Task: estimate the ML-r²SCAN+rVV10 result for amorphous S75K25 oxide (remark: a learned potential made the glass).
Answer: density 2.82 g/cm³

Q: What does ML-r²SCAN give for a-CoHfNbY (atomic ratio Co:Hf:Nb:Y = 44:27:19:10) (remark: a learned potential made the glass)?
A: The density is 10.01 g/cm³.